A fitted model's guesses for known or invented materials.

ML-r²SCAN+rVV10 gives KCdAsSe4 in I-4 an electron mass (along c) of 0.9 m_e.
ML-r²SCAN+U predicts that KZrVF6 in Imma, No. 74 has an electron mass (along c) of 7 m_e.
ML-r2SCAN predicts that Ba2TlF6 in Cmce, No. 64 has an electron mass (along c) of 2.0 m_e.
ML-r²SCAN+rVV10 gives AgNpH2F8 in P-1, No. 2 an electron mass (along c) of 14 m_e.
ML-r²SCAN+rVV10 predicts that CsCaSbBr6 in P312, No. 149 has an electron mass (along c) of 1.3 m_e.
ML-r²SCAN+U gives CaAlFeC4O7 in P1, No. 1 an electron mass (along c) of 9 m_e.
ML-r2SCAN predicts that calcium hexafluorotitanate in Cm, No. 8 has an electron mass (along c) of 14 m_e.
ML-r²SCAN+rVV10 predicts that LiLaCl5 in C2/c, No. 15 has an electron mass (along c) of 7 m_e.